Machine-learning estimates for real and hypothetical materials:

When the point defect Sn_Ga in ordered In0.75Ga0.25As (space group P-43m, No. 215) (under the most favorable growth conditions for the defect) is calculated with ML-r²SCAN+rVV10 with HSE06 band edges (remark: further charges may be stable), the defect formation energy at mid-gap is -0.27 eV. When Li on Ca's site in Ca2Si (space group Pnma) (in the growth that favours it most) is calculated with ML-r²SCAN with HSE06 band edges (remark: further charges may be stable), the defect formation energy at mid-gap is 0.36 eV.